Q: What does ML-DFT (r2SCAN) give for the neutral tantalum vacancy in trigonal BeTa2O6 (P321, trigonal) (Ta-rich)?
A: The formation energy is 16.11 eV.

Task: estimate the ML-DFT (r2SCAN) result for the neutral nitrogen vacancy in tetragonal Zn3InN3 (I41/amd, tetragonal) (N-rich).
Answer: formation energy -0.05 eV

Q: What does ML-r2SCAN+rVV10 give for the neutral tellurium vacancy in orthorhombic BaIn2Te4 (Cccm, orthorhombic) (Te-rich)?
A: The formation energy is 2.04 eV.

Q: What does ML-DFT (r2SCAN) give for the neutral carbon vacancy in triclinic C13H12N2O5 (P-1, triclinic) (C-rich)?
A: The formation energy is 0.31 eV.